Crystal, Space group, Theory, Hole-band spin splitting [meV]
CoFeNb2As2, No. 6, ML-r2SCAN with spin–orbit coupling, 0.04